The numbers that follow are not calculations or measurements: all are machine-learned estimates of what the specified method would give. Some random noise has been added.

In the ML-estimated HSE06 hybrid DFT description of the vacancy-dopant cluster CIn2V in germanium (Ge), the total binding energy (energy released on assembling the neutral cluster from isolated neutral defects) is 2.5 eV.
Based on ML-estimated HSE06 hybrid DFT, the capture energy (drop in energy on adding one neutral interstitial to the neutral cluster) for the S_i defect held at the vacancy-dopant cluster Be3V in Si is estimated at 6.1 eV.
If ML-estimated HSE06 hybrid DFT is used for a vacant site bordered by two Zn and two Sn in substitutional positions in α-Ge, the resulting total binding energy (energy released on assembling the neutral cluster from isolated neutral defects) is about 3.41 eV.
For a zirconium–aluminum defect pair (Zr_{Ge}–Al_{i}) in Ge, the pair binding energy for neutral defects (positive = bound) expected from ML-estimated HSE06 hybrid DFT is 2.9 eV.
The ML-estimated HSE06 hybrid DFT stepwise interstitial binding energy for interstitial iron bound to the Mg2V complex in Si (remark: all defects neutral) is about 1.8 eV.
